# A fitted model's guesses for possibly hypothetical materials (not simulated directly)

Ta18.7Ti6Zr5.4O69.8 glass
functional: ML-r²SCAN
remark: a learned potential made the glass
static dielectric constant: 21.2

Zn26Ge9.1In8.2O56.6 glass
functional: ML-r2SCAN+rVV10
remark: a learned potential made the glass
density: 5.59 g/cm³

ScZrTiB6 (space group P-6m2), neutral B vacancy, B-rich
functional: ML-r²SCAN
formation energy: 3.28 eV

Ca3PbCl8 (space group R-3m), (01-12) surface
functional: ML-r2SCAN+rVV10
ionization potential: 7.19 eV

Sr3GeO(100) (Pnma)/SnO2(100) (P42/mnm) heterojunction
functional: ML-r2SCAN+rVV10 with HSE06 band edges
valence offset (film less substrate): 3.73 eV

SbS2 (space group C2/m, #12), Si on the Sb site
functional: an ML model of the study of a defect (r2SCAN+rVV10, against HSE06's band edges)
remark: further charges may be stable
defect's formation energy in mid-gap, under the growth that favours it: 1.55 eV

VBe7Se16 (space group P2/m), (201) surface
functional: ML-RPBE
adsorption energy of N by RPBE: 1.33 eV

interface of AlAs0.1875Sb0.8125 with In0.6875Al0.3125As (substrate: Zn0.125Cd0.875Se(001))
functional: ML-HSE06+SOC
remark: this method failed a lab check
electron barrier from the first layer into the second: -0.87 eV

Ta3MoMn2 (space group P4/mmm, #123)
functional: ML-r²SCAN
formation energy: -0.08 eV per atom

Sr3Th3Zn2Cu4Ni2Pd4 (space group P-1)
functional: ML-r²SCAN
estimated band gap: 0.00 eV

amorphous SiO2/HfO2 interface modified by an oxide layer of 50 at.% Ce and 50 at.% Ra on a cation basis
functional: ML-r²SCAN
remark: a learned potential made the glass; this method failed a lab check; the HfO2 is largely crystalline
threshold shift: -0.744 V

CaBi2Si2 (space group I4/mmm)
functional: ML-r²SCAN
mean linear thermal expansion at 300 K: 19.3 ppm/K

In0.625Al0.375P/Ge on Si0.375Ge0.625(001)
functional: ML-HSE06+SOC
remark: this method failed a lab check
hole barrier from the first layer into the second: -1.13 eV

Sc3GaO(111) surface (space group Pm-3m, #221)
functional: ML-r2SCAN+rVV10
surface energy: 1.58 J/m²

Hf2MoO7 (space group P21, #4), Hf-site vacancy
functional: ML-r2SCAN+rVV10 with HSE06 band edges
remark: further charges may be stable
transition level above valence band (0/-1): 1.64 eV

gallium-silicon-antimony-tellurium glass (33 at.% Ga, 13 at.% Si, 33 at.% Sb and 21 at.% Te)
functional: ML-r2SCAN+D3
remark: a learned potential made the glass
formation energy: -0.09 eV/atom